ML estimates for materials that may not exist (not calculations):

We ran ML-DFT-r2SCAN on Li₄MgPoO₆ [P6₃mc] (remark: without LO-TO splitting) and found that its highest optical phonon frequency at Γ is 678 cm^-1.
When Ga₃₂As₈P₂₃N [P4̄2m] is calculated with ML-r2SCANh, the heat of formation is -0.5 eV/atom.
We ran ML-r2SCAN+U on paired Co-on-Cr and Cr-on-Co antisites in CoCrO₃ [R3̄] (charge: 0) and found that its formation energy of a close antisite pair is 1.2 eV.
When MoPdWSe₄S [I4̄2m] is calculated with ML-r2SCAN+rVV10, the average lattice thermal conductivity κ_L at 300 K without isotope scattering (Boltzmann transport equation, r2SCAN) is 13 W/m-K.
When a dilute V impurity in fcc Pt is calculated with ML-DFT-r2SCAN, the heat of solution with respect to the pure elemental solute is -2.6 eV.
When (ClH₃OH)₂C₄O₄Cl₁₀·H₂O [P1̄] is calculated with ML-r2SCAN+rVV10, the shear modulus of elasticity is 6 GPa.
When amorphous Ge30Se20Te50 is calculated with ML-DFT-r2SCAN (remark: a learned potential made the glass), the ε(0) is 19.
When the hexagonal GaN(112̄0)/Sr₂SnS₄(100) heterojunction is calculated with ML-r2SCAN+rVV10 with HSE06 band edges, the valence band discontinuity ΔE_v (positive if higher in GaN) is 0.6 eV.
When Cu vacancy (V_Cu) diffusion in Cu₃Si [P6₃/mmc] (path: the easiest) is calculated with ML-r2SCAN on a learned potential's paths, the barrier height for migration is 0.6 eV.
When the Ca₂Mg₂Al₁₅ (0001) surface [R3̄m] is calculated with ML-DFT-r2SCAN, the surface energy γ is 0.7 J/m^2.
We ran ML-DFT-r2SCAN on a neutral Zn monovacancy (V_Zn) in ordered Mg₀.₂₅Zn₀.₇₅S [R3̄] (under zinc-rich conditions) and found that its formation energy E_f is 4.6 eV.
When CsNaO [I4/mmm] (at 300 K) is calculated with ML-DFT-r2SCAN, the isotopically pure κ_ph is 1.6 W/m-K.
When Fe(110) on YOF(0001) (rhombohedral oxyfluoride structure) is calculated with ML-r2SCAN+rVV10 (remark: this method failed a lab check), the work of separation is 0.6 J/m^2.
When Y₀.₉Ge₀.₁O₁.₅₅/4H-SiC is calculated with ML-r2SCAN with hybrid band edges (remark: a learned potential made the glass; this method failed a lab check), the conduction-edge offset (Y₀.₉Ge₀.₁O₁.₅₅ relative to 4H-SiC) is 0.0 eV.
When Se2SnSiGa4 [Pba2] is calculated with ML-HSE06 with spin-orbit coupling, the estimated E_g is 0.9 eV.
We ran ML-DFT-r2SCAN on C₈H₁₀ClNO₃ [P1̄] (remark: without LO-TO splitting) and found that its highest optical phonon frequency at Γ is 3258 cm^-1.
When amorphous S-Ge-As (33 at.% Ge and 30 at.% As, balance S) is calculated with an ML model of a learned potential, the density is 3.8 g cm⁻³.
We ran ML-r2SCAN with HSE06 band edges on Br replacing O (Br_O) in PbC₂O₆ [C2/m] (remark: further charges may be stable) and found that its (1+/0) defect level above the top of the valence band is 2.2 eV.
When the Al₂TeS₂ (110) surface [I4₁md] (from the bulk band edges) is calculated with ML-r2SCAN+rVV10, the VBM depth below vacuum is 5.8 eV.
When Be₈Nb₂Tc₂BiPb₄ [P4mm] is calculated with ML-DFT-r2SCAN, the plasma frequency is 3.7 eV.
When Sc₆Cu₃Ni₉Ir₂ [Fmm2] is calculated with ML-DFT-r2SCAN, the ρ(300 K) is 36 uOhm cm.
We ran an ML model of the study of a defect (r2SCAN, against HSE06's band edges) on Ti replacing Ga (Ti_Ga) in ZnGaPS [R3m] (remark: further charges may be stable) and found that its mid-gap defect formation energy in the most favourable chemical-potential limit is 1.9 eV.
We ran ML-r2SCAN+U on a neutral Mo vacancy in La7Mo7O30 [R-3] (Mo-rich) and found that its formation energy E_f is 5.0 eV.
When Mg₇Fe₂O₉ [C2] is calculated with ML-DFT-r2SCAN, the conduction-band effective mass is 4 m₀.